Surrogate-model predictions

CuTe(001) deposited on rhombohedral GeTe(11-20) was studied in ML-predicted r2SCAN+rVV10 (remark: this method failed a lab check: work of separation), where its work of separation equals 0.32 J/m².
Ir$_{2}$P(111) deposited on LaSn$_{3}$(100) was studied in ML-predicted r2SCAN+rVV10, where its work of separation equals 2.88 J/m².